Estimates, from a fitted model

For each compound: ML-estimated Debye temperature [K]; ML-estimated bulk modulus [GPa]; ML-estimated energy of formation [eV/atom]; ML-estimated volume per atom [Å³]
SrCuS2 | 295, 58, -1.3, 20.9
SrCuSb2 (P4/nmm, #129) | 227, 54, -0.61, 25.9
SrCrFeAs2 | 252, 60, -0.63, 19.93
TmV4Al8 | 544, 120, -0.31, 15.76
TmSb5 | 195, 49, -0.38, 28.7
HfBi2 (Fd-3m, #227) | 185, 80, -0.33, 26.6
In5Ni2 | 261, 80, -0.18, 19.67
Zn2GaCuO4 | 390, 130, -1.7, 11.87
PrNiGe | 253, 100, -0.76, 20.1
Pb1.89Bi0.11Pd | 156, 74, -0.26, 23.3
SrGa0.32Al0.68Ge | 279, 50, -0.55, 25.0
YScRe4Ge2O21 | 312, 49, -2.1, 15.66
Sr7Ni3 | 163, 20, -0.03, 36.5
SrFe2As1.9P0.1 | 269, 66, -0.63, 18.91
KZn2F5 | 359, 55, -2.8, 13.41
CdFe2Bi4 (Cmcm, #63) | 161, 57, 0.08, 24.3